# Approximate values from a learned model (not first-principles results)

When a neutral vacant Y site in YVO4 (C2/c) (Y-rich growth conditions) is calculated with ML-r2SCAN, the change of net moment is 1.0 μB.

We ran ML-r2SCAN on a neutral vacant Al site in ScHf3Al8 (P3m1) (Al-rich growth conditions) and found that its change of net moment is 0.0 μB.

We ran ML-r2SCAN on a neutral vacant La site in La2ScZnSe (P4/mmm) (La-rich growth conditions) and found that its change of net moment is 0.0 μB.

When a neutral vacant Fe site in Fe6Si2C (P-62m) (Fe-rich growth conditions) is calculated with ML-r2SCAN, the change of net moment is -2.4 μB.

When a neutral vacant Nb site in NbAu (P-6m2) (Nb-rich growth conditions) is calculated with ML-r2SCAN, the change of net moment is 0.0 μB.

When a neutral Ge vacancy in SnGe2 (Imm2) (Ge-rich) is calculated with ML-r2SCAN, the change of net moment is 0.0 μB.

We ran ML-r2SCAN on a neutral vacant In site in ZrAuIn (P6_3/mmc) (In-rich growth conditions) and found that its change of net moment is 0.0 μB.

When a neutral vacant Be site in HfBe3Nb8Si3C3 (Cmm2) (Be-rich growth conditions) is calculated with ML-r2SCAN, the change of net moment is 0.0 μB.

When a neutral vacant Ti site in Ti2AsGe (R3m) (Ti-rich growth conditions) is calculated with ML-r2SCAN, the change of net moment is 0.0 μB.

When a neutral Co vacancy in Ba3CoP2O9 (Pmna) (Co-rich) is calculated with ML-r2SCAN, the change of net moment is 3.3 μB.

When a neutral vacant N site in Sc3Al3InGaN8 (P1) (N-rich growth conditions) is calculated with ML-r2SCAN, the change of net moment is 1.0 μB.

We ran ML-r²SCAN+rVV10 on a neutral vacant Ru site in MgNbRuAl (F-43m) (Ru-rich growth conditions) and found that its change of net moment is 0.0 μB.

We ran ML-r²SCAN+U on a neutral vacant Mo site in CrVMoO7 (P-1) (Mo-rich growth conditions) and found that its change of net moment is 0.3 μB.

We ran ML-r2SCAN on a neutral O vacancy in Sc2CoRhO6 (P21/c) (O-rich) and found that its change of net moment is 0.0 μB.

We ran ML-r2SCAN on a neutral vacant C site in HfCo3C (Pm-3m) (C-rich growth conditions) and found that its change of net moment is -1.2 μB.

We ran ML-r²SCAN+rVV10 on a neutral Hg vacancy in Cu2HgSiTe4 (I-42m) (Hg-rich) and found that its change of net moment is 0.0 μB.

We ran ML-r2SCAN on a neutral vacant Si site in Lu6Si4O17 (P2/c) (Si-rich growth conditions) and found that its change of net moment is 0.0 μB.

We ran ML-r2SCAN on a neutral W vacancy in WAu5 (P6322) (W-rich) and found that its change of net moment is 0.0 μB.

We ran ML-r2SCAN on a neutral Li vacancy in Li8Sn5B4 (Cmmm) (Li-rich) and found that its change of net moment is 0.0 μB.

When a neutral Ni vacancy in TeNi2As2 (I4/mmm) (Ni-rich) is calculated with ML-r2SCAN, the change of net moment is 0.0 μB.

We ran ML-r2SCAN on a neutral vacant Zr site in Ca2HoZrTiHO7 (I4mm) (Zr-rich growth conditions) (remark: 4f moments left out) and found that its change of net moment is 0.7 μB.

When a neutral vacant O site in In2MoO6 (P2_12_12_1) (O-rich growth conditions) is calculated with ML-r2SCAN, the change of net moment is 0.0 μB.

When a neutral vacant As site in Ga2AsP (P-4m2) (As-rich growth conditions) is calculated with ML-r²SCAN+rVV10, the change of net moment is 1.0 μB.

When a neutral vacant P site in C2H5NaN3O4PS (P-1) (P-rich growth conditions) is calculated with ML-r²SCAN+rVV10, the change of net moment is 1.0 μB.